Estimated by a model fitted to DFT

When antifluorite diiridium phosphide (100)/cubic Co2MnSi(211) is calculated with estimated r2SCAN+rVV10, the ideal work of separation is 4.79 J/m2.
We ran estimated r2SCAN+rVV10 on orthorhombic rhodium(III) sulfide (010)/cubic cadmium selenide (110) and found that its ideal work of separation is 0.89 J/m2.
We ran estimated r2SCAN+rVV10 on cubic scandium monosulfide (100)/rhombohedral barium hexafluorogermanate (10-10) (remark: this method failed a lab check: work of separation) and found that its ideal work of separation is 0.56 J/m2.
We ran estimated r2SCAN+rVV10 on silica(100) [I-42d]/cubic strontium chloride (110) and found that its ideal work of separation is 1.66 J/m2.
When cubic Nb3Al2C(110)/cubic cadmium sulfide (110) is calculated with estimated r2SCAN+rVV10 (remark: this method failed a lab check: work of separation), the ideal work of separation is 1.98 J/m2.
When monoclinic alumina(100)/rhombohedral TlErS2(0001) is calculated with estimated r2SCAN+rVV10, the ideal work of separation is 0.21 J/m2.
We ran estimated r2SCAN+rVV10 on B1 holmium arsenide (100)/cubic MgAu(110) and found that its ideal work of separation is 1.16 J/m2.
We ran estimated r2SCAN+rVV10 on WC-type zirconium monotelluride (10-10)/tetragonal tellurium dioxide (100) (remark: this method failed a lab check: work of separation) and found that its ideal work of separation is 0.24 J/m2.
We ran estimated r2SCAN+rVV10 on Fm-3m Ca(111) on F-43m BeTe(110) (remark: this method failed a lab check: work of separation) and found that its ideal work of separation is 0.87 J/m2.
We ran estimated r2SCAN+rVV10 on face-centered cubic rhodium(110)/monoclinic zinc metasilicate (100) (remark: this method failed a lab check: work of separation) and found that its ideal work of separation is 1.77 J/m2.
We ran estimated r2SCAN+rVV10 on rhombohedral bismuth ferrite (11-20)/orthorhombic lanthanum gallate (001) and found that its ideal work of separation is 2.88 J/m2.
When rhombohedral indium monoselenide (0001)/orthorhombic BaCu2S2(101) is calculated with estimated r2SCAN+rVV10, the ideal work of separation is 0.27 J/m2.
When Pm-3m Ti3AlN(110) on C2/c Li3TaO4(001) is calculated with estimated r2SCAN+rVV10 (remark: this method failed a lab check: work of separation), the ideal work of separation is 2.78 J/m2.
When D019 trititanium aluminide (10-10)/monoclinic gallium oxide (100) is calculated with estimated r2SCAN+rVV10 (remark: this method failed a lab check: work of separation), the ideal work of separation is 2.23 J/m2.
When tetragonal InGaAs2(001) [zincblende (100)]/monoclinic Ba2ZnO3(001) is calculated with estimated r2SCAN+rVV10, the ideal work of separation is 1.23 J/m2.
We ran estimated r2SCAN+rVV10 on P4/mmm TiAl(001) on Cmmm BiTi8O7(010) and found that its ideal work of separation is 3.29 J/m2.